At the ML-r2SCAN+rVV10 with HSE06 band edges level, aluminum antimonide (110) grown on Ca2AsI(10-14) shows a conduction band step from Ca2AsI to AlSb of -0.07 eV. At the ML-r²SCAN level, SrFe2Zn3 in Cmcm, no. 63 shows a ρ × λ (best axis) of 22.7 ×10⁻¹⁶ Ω m². According to ML-r2SCAN+U, NiScO(BO3) in Pmc2_1, no. 26 has a density of states effective mass for electrons of 8.3 m0. At the ML-r2SCAN+rVV10 level, Na4ZnP2 in R-3m (at 300 K) shows a heat-capacity-weighted anharmonic phonon linewidth as a percentage of frequency of 3.41. At the ML-r²SCAN level, Ti2Ag3Au3 in Immm, no. 71 shows an absorptive part of the interband relative permittivity at 3 eV of 11.4. According to ML-r²SCAN, SrAg4Al8 in I4/mmm has a longitudinal wave velocity of 5.48 km s⁻¹. According to ML-r²SCAN, Be2Ga4B2W2O15 in P3m1 has a predicted direct gap Eg^dir of 1.69 eV. At the ML-r2SCAN+rVV10 shifted to the HSE06 gap level, Rb2PdBr6 in Fm-3m shows a photon energy hν at the 10 per micron onset of direct absorption of 2.20 eV.